# Machine-learning estimates for known or invented materials

compound, space group, case, functional, remark, result
Al₃GaSb₄(221), #215, -, ML-r2SCAN+rVV10, -, specific surface energy 0.85 J m⁻²
GaCrTaO₆(110), #102, -, ML-r2SCAN, -, specific surface energy 0.82 J m⁻²
MnNi₂Pd₈Au, #5, -, ML-r2SCAN, -, ωp 4.37 eV
I4/mmm Ca4Sb2O(001) on Pm-3m Mg3NF3(100), -, -, ML-r2SCAN+rVV10 with HSE06 band edges, -, band offset VBM(Ca₄Sb₂O) − VBM(Mg₃NF₃) 2.83 eV
a-Zn-B-Ge-O (cation ratio Zn:B:Ge = 61:22:17), -, -, ML-r2SCAN+rVV10, a learned potential made the glass, Young's modulus 79 GPa
"β-Al₁.₂₅In₀.₂₅Ga₀.₅O₃/β-Al₁.₂₅In₀.₅Ga₀.₂₅O₃ heterojunction, (2̄01) orientation, at the in-plane lattice constant of β-AlGaO₃", -, -, an ML model of a dielectric-dependent hybrid with spin–orbit coupling, this method failed a lab check, band offset CBM(β-Al₁.₂₅In₀.₅Ga₀.₂₅O₃) − CBM(β-Al₁.₂₅In₀.₂₅Ga₀.₅O₃) -0.20 eV
AlZr₃N₅, #8, -, ML-r2SCAN, -, formation enthalpy -1.68 eV atom⁻¹
"Ti₃SiC₂ on top of Si(110), with interfacial Te", -, -, ML-r2SCAN with HSE06 band edges, this method failed a lab check, Schottky barrier height for electrons 0.22 eV
LaTi₃S₆, #163, -, ML-r2SCAN, without LO-TO splitting, highest optical phonon frequency at Γ 378 1/cm
cubic GaN(110)/NdNbO₄(010) interface, -, -, ML-r2SCAN+rVV10 with HSE06 band edges, 4f levels left out, band offset VBM(GaN) − VBM(NdNbO₄) 1.80 eV
HoAgBiAs, #65, -, ML-r2SCAN+rVV10, -, modulus of rigidity (G) 36.1 GPa
Mg₇Ge₉O₂₄, #146, -, ML-r2SCAN, -, predicted band gap 2.84 eV
"In₀.₃₇₅Al₀.₆₂₅As₀.₆₈₇₅Sb₀.₃₁₂₅/In₀.₅₆₂₅Al₀.₄₃₇₅As₀.₆₂₅P₀.₃₇₅ heterojunction, (110) orientation, at the in-plane lattice constant of Ge", -, -, ML-HSE06 with spin–orbit coupling, this method failed a lab check, band offset CBM(In₀.₅₆₂₅Al₀.₄₃₇₅As₀.₆₂₅P₀.₃₇₅) − CBM(In₀.₃₇₅Al₀.₆₂₅As₀.₆₈₇₅Sb₀.₃₁₂₅) 0.08 eV
HfNb₂Fe₉, #166, -, ML-r2SCAN, -, ωp 2.73 eV
Ag2OF3, P-1, "O on F's site, in the growth that favours it most", ML-r2SCAN with HSE06 band edges, further charges may be stable, defect formation energy at mid-gap 1.45 eV
AuGa on β-Ga2O3(100), -, -, ML-r2SCAN, -, interfacial energy per unit area (γ_int) 1.27 J m⁻²
Ru₇B₃(0001) deposited on Sr₂GeSe₄(100), -, -, ML-r2SCAN+rVV10 with HSE06 band edges, this method failed a lab check, Schottky barrier height for electrons 0.72 eV
Mn₃Ni₄NbAgIn₃, #119, -, ML-r2SCAN, -, modulus of rigidity (G) 50 GPa
Sr₅Pt₂O₉, #150, O vacancy (VO), ML-r2SCAN with HSE06 band edges, further charges may be stable, (+1/0) donor level above the valence band 0.91 eV
Ho₂MgGeO₆, #14, -, ML-HSE06, 4f levels left out, predicted band gap 6.56 eV
"amorphous germanium-arsenic-selenium (22 at.% Ge, 45 at.% As and 33 at.% Se)", -, -, ML-r2SCAN+rVV10, a learned potential made the glass, Young's modulus 25.3 GPa
TaSiP(001), #129, -, ML-r2SCAN, -, specific surface energy 1.14 J m⁻²
Ba₂BiInS₅(110), #36, from the bulk band edges, ML-r2SCAN+rVV10, -, ionization potential 5.24 eV
Nd₃Bi₂Se(011̄1), #164, -, ML-r2SCAN+rVV10, -, specific surface energy 0.74 J m⁻²